Estimated by a model fitted to DFT

Within ML-estimated r2SCAN+rVV10, tetragonal YSi2(001) on a cubic ScAs(100) substrate is found to have a work of separation of 1.15 J/m².
Within ML-estimated r2SCAN+rVV10, orthorhombic NiSb2(110) on a cubic TbHg(110) substrate is found to have a work of separation of 2.29 J/m².
the Nb(110)/N-terminated ε-Fe2N-structured Ta2N(11−21) interface was studied in ML-estimated r2SCAN+rVV10 (remark: this method has passed no lab check, and failed one on pairs that react), where its work of separation equals 3.83 J/m².
Within ML-estimated r2SCAN+rVV10, Fm-3m Ca(100) on Pm-3m MgAu(110) is found to have a work of separation of 1.62 J/m².
Within ML-estimated r2SCAN+rVV10, Fm-3m PbS(110) on Fm-3m Rb2Te(111) is found to have a work of separation of 0.35 J/m².
Within ML-estimated r2SCAN+rVV10, tetragonal Mn3Ga(001) on a cubic Rh2P(100) substrate is found to have a work of separation of 5.32 J/m².
the Zr(0001)/Ti-terminated Mn5Si3-structured Ti5Si3(0001) interface was studied in ML-estimated r2SCAN+rVV10 (remark: this method has passed no lab check, and failed one on pairs that react), where its work of separation equals 3.3 J/m².
Within ML-estimated r2SCAN+rVV10, Pa-3 PdSb2(111) on I4/mmm In(101) is found to have a work of separation of 2.02 J/m².
Within ML-estimated r2SCAN+rVV10, tetragonal ZnIn2Te4(100) on a cubic Co3O4(100) substrate is found to have a work of separation of 1.31 J/m².
cubic Pd(111) on a tetragonal Gd2BiO2(101) substrate was studied in ML-estimated r2SCAN+rVV10, where its work of separation equals 2.32 J/m².
Within ML-estimated r2SCAN+rVV10, cubic Li3Sb(100) on a cubic BaSe(100) substrate is found to have a work of separation of 0.83 J/m².
Fd-3m YIr2(110) on Pm-3n Nb3Sn(110) was studied in ML-estimated r2SCAN+rVV10, where its work of separation equals 6.59 J/m².